Estimates, from a fitted model

# ML-estimated ε_0; ML-estimated band gap [eV]; ML-estimated shear modulus [GPa]
Dy4TiS4O4 26 0.96 49.4
Cr3Sc2Sb3Te3O21 14 2.74 61
PbSiTeO6 20 3.97 53
Ti0.235P0.015Zr0.25Hf0.25Sn0.25O2 (#60) 26 3.64 79
TmP2H2CO6 6.2 6.54 21.8
Pb0.94Mg0.06TiO3 100 3.70 44.8
Ni2ZrDy4O10 21 3.32 81
ReGaYCaO6 17 1.70 71
Ba0.13K0.87SbO3 10 3.64 45.1
Zn3MgTeS7 11 2.38 25.5
Sc0.02Ga0.98HO2 12 5.08 73
Nb2Ba4O9 16 4.50 31.9
Ni6Sc4B6S2O19 10 3.03 64
Be0.2Zn0.8O 8 3.88 56
Sr1.8Ca0.2TiO4 48 3.56 77
Pm-3m SbO2F 14 3.48 57
IrP4HO12 4.9 3.70 27.2
Ce2GeTeO4 17 2.18 43.4
LiH3Se2 5.4 3.95 6.2
Sr0.2Ba1.8TbNbCe0.018O6.04 41 3.73 74
Mn2Sr6ON6 15 0.66 37.7
MoNaKO4 (#227) 6.0 4.59 21.1
CoAs2F12 4.3 4.96 10.7
Pb3Sr2O8 14 2.09 39.7